Estimates for ideal, clean interfaces

1. silver(III) oxide (010) on a zinc oxide (11-20) substrate: ML-predicted r2SCAN+rVV10 work of separation 1.56 J/m²